# Surrogate-model predictions for materials that may not exist (not first-principles results)

When the Dy-La-Fe compound DyLa₂Fe₃ (space group P3̄m1, no. 164) is calculated with ML-r²SCAN, the interband ε2 (1.25 eV) is 28.5.
We ran ML-r²SCAN on the Mn-Pt compound MnPt₅ (space group Cmmm, no. 65) and found that its interband ε2 (1.25 eV) is 43.9.